## Tl6SeCl4 (P4/mnc), (101) surface, from the bulk band edges
ML-r2SCAN+rVV10 results
ionization energy: 4.85 eV

## ZnZrO3 (Pnma), (100) surface, from the bulk band edges
ML-r2SCAN results
ionization energy: 6.95 eV

## CuAlS₂ (copper aluminum sulfide) (P2₁, monoclinic), (001) slab, from the bulk band edges
ML-r2SCAN results
ionization energy: 5.61 eV

## NaBiC₆H₃F₅(102̄) (P2₁, monoclinic), from the bulk band edges
ML-HSE06 results
ionization energy: 6.69 eV

## double perovskite InNaCs₂F₆(111), from the bulk band edges
ML-HSE06 results
ionization energy: 7.86 eV

## MgF₂ (magnesium difluoride) (P4₂/mnm, tetragonal), (100) slab, from the bulk band edges
ML-r2SCAN results
ionization energy: 10.39 eV

## ScO(OH) (Pnma), (201) surface, from the bulk band edges
ML-HSE06 results
ionization energy: 7.50 eV

## PSe₂(001) (P2₁, monoclinic), from the bulk band edges
ML-r2SCAN+rVV10 results
ionization energy: 5.44 eV

## YTaO₄ (yttrium orthotantalate) (C2/c, monoclinic), (010) slab, from the bulk band edges
ML-HSE06 results
ionization energy: 8.58 eV

## FeNb₂Sr₃P₄O₁₉(101) (P1̄, triclinic), from the bulk band edges
ML-r2SCAN results
ionization energy: 5.08 eV

## Al₄Mg₃C₄S(100) (P1, triclinic), from the bulk band edges
ML-HSE06 results
ionization energy: 4.65 eV

## In₃AcO₆(001) (P2₁/m, monoclinic), from the bulk band edges
ML-r2SCAN results
ionization energy: 5.98 eV

## V₂GaO₆(010) (P1̄, triclinic), from the bulk band edges
ML-HSE06 results
ionization energy: 7.13 eV

## Cs2SrFe(CN)6 (P21/c), (001) surface, from the bulk band edges
ML-HSE06 results
ionization energy: 7.04 eV

## ordered Sr₀.₅Ca₀.₅TiO₃(001) (P1̄, triclinic), from the bulk band edges
ML-r2SCAN results
ionization energy: 4.84 eV

## gamma-lanthanum metaborate(010), from the bulk band edges
ML-r2SCAN results
ionization energy: 7.33 eV